These calculated values have been blurred a little, so none is exact.

For an amorphous LaO0.91N0.39/InSb stack (remark: a learned potential made the glass; this method failed its lab check), we find the approximate r2SCAN with hybrid band edges electron barrier to be 2.09 eV.
For a system consisting of an amorphous Mg2Y2O5/4H-SiC stack (remark: a learned potential made the glass; this method failed a lab check: barrier for electrons), the approximate r2SCAN with hybrid band edges electron barrier is -0.16 eV.
Approximate r2SCAN with HSE06 band edges | the Ga2AsSb(001)–Cd interface (remark: this method failed a lab check: a barrier's change between two contacts on one III–V crystal; this method failed a lab check: a barrier's change between two nitrides or other such compounds on Si or Ge) | electron barrier | about 0.2 eV
Approximate r2SCAN+rVV10 with HSE06 band edges puts the electron barrier for Ag(110) (Fm-3m) deposited on ZnSe(110) (F-43m) (remark: this method failed a lab check: a barrier's change between two metals on one substrate) at about 1.39 eV.
Result for VNi3 on InGaAs2(001) (remark: this method failed its lab check), approximate r2SCAN with HSE06 band edges level, electron barrier: about -0.24 eV.
Q: What is the approximate r2SCAN with hybrid band edges electron barrier for an amorphous Hf0.8Y0.2O1.9/4H-SiC stack (remark: a learned potential made the glass; this method failed a lab check: barrier for electrons)? A: about 1.26 eV.
Turning to TaB2(10-12) (P6/mmm) deposited on BaHBr(001) (P4/nmm) (remark: this method failed a lab check: a barrier's change between two metals on one substrate), the approximate r2SCAN+rVV10 with HSE06 band edges electron barrier amounts to 1.40 eV.
Turning to the CdTe(110)–Pd2Si interface (remark: this method failed a lab check: a barrier's change between two contacts on one III–V crystal; this method failed a lab check: a barrier's change between two nitrides or other such compounds on Si or Ge), the approximate r2SCAN with HSE06 band edges electron barrier amounts to 0.2 eV.
Entry for the GaN(0001)–Ti2Ga interface (remark: this method failed its lab check): approximate r2SCAN with HSE06 band edges electron barrier = 0.5 eV.
For Nb3Ir on O-terminated diamond(001) (remark: this method failed its lab check), approximate r2SCAN with HSE06 band edges gives the electron barrier as 3.7 eV.
